Estimated by a model fitted to DFT

According to ML-predicted HSE06, the (B_{Al}–Hᵢ) defect complex in alpha-Al₂O₃ (remark: shallow levels aren't counted) has a (2+/+) double donor level above the valence band of 0.19 eV.

At the estimated HSE06 level, the (Ba_{Zr}–K_{Zr}) defect complex in monoclinic ZrO₂ shows a binding energy Eb (positive = bound) for EF at midgap of -0.38 eV.

According to ML-estimated HSE06, the (Cl_{C}–Naᵢ) defect complex in 4H-SiC has a binding energy Eb (positive = bound) for neutral pair from neutral constituents of 1.47 eV.

At the ML-HSE06 level, the (O_{Hf}–Si_{Hf}) defect complex in monoclinic HfO₂ shows a binding energy Eb (positive = bound) for O_{Hf}′′′′ + Si_{Hf}′′ -> (O_{Hf}–Si_{Hf})′′′′′′ of -0.11 eV.

According to ML-estimated HSE06, Lu on Ga's site next to S on N's site in wurtzite GaN (P63mc) has a binding energy Eb (positive = bound) for neutral pair from neutral constituents of -0.16 eV.

According to ML-HSE06, the (Al_{Ga}–Mg_{Ga}) defect complex in zinc-blende GaAs has a binding energy Eb (positive = bound) for neutral pair from neutral constituents of -0.01 eV.

At the ML-estimated HSE06 level, Ge on Ga's site next to Se on O's site in β-Ga2O3 (C2/m) shows a binding energy Eb (positive = bound) for Fermi level at the host's own trapped hole's level of -1.54 eV.

At the ML-HSE06 level, the (C_{S}–Feᵢ) defect complex in 2H-MoS₂ (remark: shallow levels aren't counted) shows a (+/0) donor level above the valence band of 0.25 eV.